| formula | symmetry | system | theory | formation energy [eV] |
|---|---|---|---|---|
| Li₃SbO₄ | C2/c | neutral lithium vacancy (V_Li), lithium-rich environment | ML-r2SCAN meta-GGA | 5.3 |
| BiScSi | I4/mmm | neutral bismuth vacancy (V_Bi), bismuth-rich environment | ML-r2SCAN meta-GGA | 0.9 |